Predictions of a model fitted to DFT for possibly hypothetical materials (not simulated directly)

ML-DFT-r2SCAN run on MgZrOsSn (space group F4̄3m), for T = 300 K finished: phonon thermal conductivity of the isotopically pure crystal = 6.8 W/m·K
ML-r2SCAN+U run on CrTi₂F₉ (space group C2), for T = 300 K finished: phonon thermal conductivity of the isotopically pure crystal = 4.4 W/m·K
ML-DFT-r2SCAN run on MgCdS₂ (space group P1̄), temperature: 300 finished: Tr(κL)/3 of the isotopically pure material at 300 K (BTE, r2SCAN functional) = 3.7 W/m·K
ML-r2SCAN+rVV10 run on BeAl₈Cd₇Te₈H₈ (space group R3m) finished: Tr(κL)/3 of the isotopically pure material at 300 K (BTE, r2SCAN functional) = 3.22 W/m·K